Estimated by a model fitted to DFT

Pm-3m YMg(100) on Fm-3m NdS(100) by ML-predicted r2SCAN+rVV10 => work of separation W_sep 1.26 J/m²
Mg(0001) [P6₃/mmc]/Ba₂ZnSb₂(110) [Ibam] junction by ML-predicted r2SCAN+rVV10 (remark: this method failed a lab check: work of separation) => work of separation W_sep 0.52 J/m²
TaMoN(001) [P4/nmm]/LaSeF(10-12) [P6₃/mmc] junction by ML-predicted r2SCAN+rVV10 (remark: this method failed a lab check: work of separation) => work of separation W_sep 1.01 J/m²
VNi₃(101) [I4/mmm]/TlErS₂(0001) [R-3m] junction by ML-predicted r2SCAN+rVV10 (remark: this method failed a lab check: work of separation) => work of separation W_sep 1.44 J/m²
Hf₅Si₃(10-10) [P6₃/mcm]/ZrN(100) [Fm-3m] junction by ML-predicted r2SCAN+rVV10 => work of separation W_sep 3.08 J/m²
CuTe(001) [Pmmn]/Y₃TaO₇(110) [C222₁] junction by ML-predicted r2SCAN+rVV10 (remark: this method failed a lab check: work of separation) => work of separation W_sep 0.36 J/m²
Ni(100) [Fm-3m]/Y₂Ge₂O₇(001) [P4₃2₁2] junction by ML-predicted r2SCAN+rVV10 (remark: this method failed a lab check: work of separation) => work of separation W_sep 1.21 J/m²
TaGe₂(10-10) [P6₂22]/BN(0001) [P6₃/mmc] junction by ML-predicted r2SCAN+rVV10 (remark: this method failed a lab check: work of separation) => work of separation W_sep 0.66 J/m²